Approximate values from a learned model (not first-principles results)

| Compound | Functional | Valence band discontinuity ΔE_v (positive if higher in the film) [eV] |
|---|---|---|
| orthorhombic Sc₂Se₃(001)/hexagonal MoS₂(0001) stack | ML-r2SCAN+rVV10 with HSE06 band edges | 0.49 |
| cubic BP(110)/cubic GaP(110) stack | ML-r2SCAN+rVV10 with HSE06 band edges | 0.40 |